Estimates, from a fitted model

Columns: ML-estimated static dielectric constant; ML-estimated formation enthalpy [eV/atom]
LiZnTaF4: 7.7 -2.65
PbTi0.21Sn0.79O3: 140 -1.80
KGeAsO5: 8.4 -1.89
AgTa0.71Nb0.29O3: 353 -2.19
TaTiScS6: 60 -1.50
RbScBAs2HO9: 8.3 -2.23
CaZr4Cu3O12: 45.4 -2.86
Ba1.72Ca0.28HoNbTi0.018O6.04: 40.4 -3.44